ML-DFT (r2SCAN) gives Mn/Nb site exchange in hexagonal NbMn<sub>2</sub> (P6<sub>3</sub>/mmc, hexagonal) (charge: 0) a defect formation energy E<sub>form</sub> of a closely spaced antisite pair of 0.92 eV.